Estimates, from a fitted model

For each compound: ML-estimated stiffness coefficient C12 [GPa]; ML-estimated incompressibility [GPa]
Nd0.95Ce0.05 is 23.9 32.2
HgTeCu2 is 57 58
Cr0.06Rh1.94O3 is 176 235
C0.99B0.01 is 125 425
Fe2.925Ca0.0162Sr0.0648Mg0.069Al1.9Si3O12 (Ia-3d) is 111 177
SrPtF6 is 12.6 25.6
VNi is 111 187
Si0.88Pt3.12 is 209 242
Nd0.08Dy0.92VO4 (I41/amd) is 49.3 129
Tb2Zr2O7 is 106 170
LiSn2F5 (P42/nbc) is 12.0 21.2
Y0.95In1.05O3 is 116 164
Ba2SeO4 is 38.5 51
Zn0.74Fe0.18Mg0.056Ni0.024Al2O4 is 171 212
Ti0.46Ba1.54 is 5.8 10.7
Fe1.5Zr1.5Sn is 91 130